# Neural-network predictions for real and hypothetical materials

When amorphous Ti73Ca24W3 is calculated with ML-r2SCAN (remark: a learned potential made the glass), the density (d) is 3.63 g/cm3.
When Mg62N38 glass (at.%) is calculated with ML-r2SCAN (remark: a learned potential made the glass), the density (d) is 2.56 g/cm3.
When (ZnO)0.969(Sc2O3)0.031 glass is calculated with ML-r2SCAN+rVV10 (remark: a learned potential made the glass), the density (d) is 5.39 g/cm3.
When (Ta2O5)0.449(SiO2)0.42(WO3)0.087(ZrO2)0.043 glass is calculated with ML-r2SCAN+rVV10 (remark: a learned potential made the glass), the density (d) is 5.82 g/cm3.
We ran ML-r2SCAN+rVV10 on (TiO2)0.81(La2O3)0.19 glass (remark: a learned potential made the glass) and found that its density (d) is 4.85 g/cm3.
We ran ML-r2SCAN+rVV10 on La0.62Hf0.26Si0.12O0.71N0.65 glass (remark: a learned potential made the glass) and found that its density (d) is 6.82 g/cm3.
When amorphous Hf45Al27Lu19La9 oxide is calculated with ML-r2SCAN+rVV10 (remark: a learned potential made the glass), the density (d) is 7.73 g/cm3.
We ran ML-r2SCAN+rVV10 on (ZrO2)0.75(Bi2O3)0.136(TiO2)0.114 glass (remark: a learned potential made the glass) and found that its density (d) is 6.21 g/cm3.
We ran ML-r2SCAN+rVV10 on Ag30Te55Se15 glass (at.%) (remark: a learned potential made the glass) and found that its density (d) is 6.78 g/cm3.
We ran ML-r2SCAN+rVV10 on (SiO2)0.512(Al2O3)0.19(TiO2)0.298 glass (remark: a learned potential made the glass) and found that its density (d) is 2.79 g/cm3.
When (Ta2O5)0.357(HfO2)0.601(Al2O3)0.042 glass is calculated with ML-r2SCAN+rVV10 (remark: a learned potential made the glass), the density (d) is 8.20 g/cm3.
We ran ML-r2SCAN+rVV10 on amorphous Si81Ni19 oxynitride with 40% N (remark: a learned potential made the glass) and found that its density (d) is 2.96 g/cm3.